Estimated by a model fitted to DFT

anatase TiO2, V_Ti-Mn_i complex
functional: ML-HSE06
remark: shallow levels aren't counted
transition level above valence band (0/-1): 2.43 eV

C (space group Fd-3m), Al on C's site next to Li on C's site
functional: ML-estimated HSE06
remark: shallow levels aren't counted
0/-1 charge-state transition energy above the VBM: 2.01 eV

4H-SiC (space group P63mc), extra, interstitial manganese atom beside a hydrogen atom at an interstitial site
functional: ML-predicted HSE06
pair binding energy (H_i(+1) + Mn_i(+1) → H_i–Mn_i(+2)): 0.9 eV

α-quartz SiO2, complex of Mg on the Si site and interstitial O
functional: estimated HSE06
energy released by the reaction Mg_Si(-2) + O_i(-2) → Mg_Si–O_i(-4): -2.44 eV

monoclinic HfO2, interstitial Cr and the Al_Hf substitutional defect side by side
functional: ML-estimated HSE06
remark: shallow levels aren't counted
+1/0 level relative to the VBM: 3.21 eV

β-Ga2O3, Si substituting for Ga paired with Cd on the Ga sublattice at nearest-neighbour distance
functional: ML-estimated HSE06
remark: shallow levels aren't counted
transition level above valence band (+1/0): 0.64 eV

wurtzite AlN, one Mn atom in place of a host Al atom next to Y on the Al sublattice
functional: ML-estimated HSE06
fixed-charge binding energy for Mn_Al(0) + Y_Al(0) → Mn_Al–Y_Al(0): 0.21 eV

monoclinic ZrO2, single Al atom replacing Zr and substitutional K on the Zr site on neighbouring sites
functional: estimated HSE06
remark: shallow levels aren't counted
thermodynamic charge transition level (-1/-2) from the valence band: 1.31 eV